* Ba3W2O9(01-12)/AlInAs2(100) [zincblende (110)] interface: ML-r2SCAN+rVV10 with HSE06 band edges conduction band discontinuity ΔEc (positive if higher in Ba3W2O9) 0.12 eV
* P-3m1 ZrSe2(0001) on R-3m YOF(0001): ML-r2SCAN+rVV10 with HSE06 band edges conduction band discontinuity ΔEc (positive if higher in ZrSe2) -4.41 eV
* Fm-3m Xe(110) on Pnnm CaBr2(100): ML-r2SCAN+rVV10 with HSE06 band edges conduction band discontinuity ΔEc (positive if higher in Xe) 1.41 eV
* OsAs2(010)/SrSb2O6(10-12) interface: ML-r2SCAN+rVV10 with HSE06 band edges conduction band discontinuity ΔEc (positive if higher in OsAs2) -0.76 eV
* AgCoO2(0001)/AlAsO4(0001) interface: ML-r2SCAN+rVV10 with HSE06 band edges conduction band discontinuity ΔEc (positive if higher in AgCoO2) -0.48 eV
* Ac2O3(01-11)/KNO3(10-11) (R-3c) interface: ML-r2SCAN+rVV10 with HSE06 band edges conduction band discontinuity ΔEc (positive if higher in Ac2O3) 2.14 eV
* cubic PbTiO3(100)/FeSe2(101) interface: ML-r2SCAN+rVV10 with HSE06 band edges conduction band discontinuity ΔEc (positive if higher in PbTiO3) 0.44 eV
* WSe2(0001)/Tm2O2S(0001) interface, fit 2: ML-r2SCAN+rVV10 with HSE06 band edges (remark: 4f levels left out) conduction band discontinuity ΔEc (positive if higher in WSe2) -1.97 eV
* Mg2Si(111)/Si2N2O(110) interface: ML-r2SCAN+rVV10 with HSE06 band edges conduction band discontinuity ΔEc (positive if higher in Mg2Si) -3.16 eV
* Fm-3m CdF2(111) on I4/mmm Ca4Bi2O(001): ML-r2SCAN+rVV10 with HSE06 band edges conduction band discontinuity ΔEc (positive if higher in CdF2) -1.23 eV
* MoO3(100)/RbF(100) interface: ML-r2SCAN+rVV10 with HSE06 band edges conduction band discontinuity ΔEc (positive if higher in MoO3) -5.25 eV
* CaTa4O11(10-12)/cubic ZnS(110) interface: ML-r2SCAN+rVV10 with HSE06 band edges conduction band discontinuity ΔEc (positive if higher in CaTa4O11) -0.36 eV
* RuTe2(110)/PrOCl(001) interface: ML-r2SCAN+rVV10 with HSE06 band edges (remark: 4f levels left out) conduction band discontinuity ΔEc (positive if higher in RuTe2) -2.58 eV
* P63/mmc WSe2(0001) on Pnma MoO3(100): ML-r2SCAN+rVV10 with HSE06 band edges conduction band discontinuity ΔEc (positive if higher in WSe2) 1.10 eV
* Ge3N4(10-10)/SrSiO3(100) interface, fit 3: ML-r2SCAN+rVV10 with HSE06 band edges conduction band discontinuity ΔEc (positive if higher in Ge3N4) -0.92 eV
* BaTe(100)/Ge(100) interface: ML-r2SCAN+rVV10 with HSE06 band edges conduction band discontinuity ΔEc (positive if higher in BaTe) -0.11 eV
* Fm-3m BaF2(110) on F-43m AlAs(110): ML-r2SCAN+rVV10 with HSE06 band edges conduction band discontinuity ΔEc (positive if higher in BaF2) 1.35 eV
* P63/m Ca5P3O12F(11-20) on R-3c AlF3(01-12): ML-r2SCAN+rVV10 with HSE06 band edges conduction band discontinuity ΔEc (positive if higher in Ca5P3O12F) 0.14 eV
* Nb2O5(100)/CaNb2O6(010) interface: ML-r2SCAN+rVV10 with HSE06 band edges conduction band discontinuity ΔEc (positive if higher in Nb2O5) -0.76 eV
* MgPSe3(0001)/monoclinic BiVO4(010) interface: ML-r2SCAN+rVV10 with HSE06 band edges conduction band discontinuity ΔEc (positive if higher in MgPSe3) 1.00 eV
* NaBr(110)/LiI(111) interface: ML-r2SCAN+rVV10 with HSE06 band edges conduction band discontinuity ΔEc (positive if higher in NaBr) -1.02 eV
* AgInS2(110)/ZnSe(100) interface: ML-r2SCAN+rVV10 with HSE06 band edges conduction band discontinuity ΔEc (positive if higher in AgInS2) -0.95 eV
* ThOTe(001)/GaAs(110) interface, fit 2: ML-r2SCAN+rVV10 with HSE06 band edges conduction band discontinuity ΔEc (positive if higher in ThOTe) -1.00 eV
* P212121 Ag2GeO3(011) on P42/mnm GeO2(110), fit 2: ML-r2SCAN+rVV10 with HSE06 band edges conduction band discontinuity ΔEc (positive if higher in Ag2GeO3) -0.73 eV
* Fd-3m La2Zr2O7(110) on F-43m InAs(110): ML-r2SCAN+rVV10 with HSE06 band edges conduction band discontinuity ΔEc (positive if higher in La2Zr2O7) 2.66 eV
* CaCd2P2(0001)/LiCoO2(10-14) interface: ML-r2SCAN+rVV10 with HSE06 band edges conduction band discontinuity ΔEc (positive if higher in CaCd2P2) -0.70 eV
* Sb2S3(100)/Mg3Nb6O11(01-12) interface: ML-r2SCAN+rVV10 with HSE06 band edges conduction band discontinuity ΔEc (positive if higher in Sb2S3) -0.24 eV
* I-43d Bi4Si3O12(110) on Pna21 CdP2(100): ML-r2SCAN+rVV10 with HSE06 band edges conduction band discontinuity ΔEc (positive if higher in Bi4Si3O12) 0.53 eV
* I4mm Pb2ZrTiO6(110) [perovskite (100)] on R-3m SnSb2Te4(0001): ML-r2SCAN+rVV10 with HSE06 band edges conduction band discontinuity ΔEc (positive if higher in Pb2ZrTiO6) 2.28 eV
* F-43m GaAs(100) on Pnma Cd2GeAs4(001): ML-r2SCAN+rVV10 with HSE06 band edges conduction band discontinuity ΔEc (positive if higher in GaAs) 0.45 eV
* Cu2ZnSiTe4(103)/Ge(100) interface: ML-r2SCAN+rVV10 with HSE06 band edges conduction band discontinuity ΔEc (positive if higher in Cu2ZnSiTe4) -0.12 eV
* Si(100)/Th2N2Te(102) interface: ML-r2SCAN+rVV10 with HSE06 band edges conduction band discontinuity ΔEc (positive if higher in Si) -0.25 eV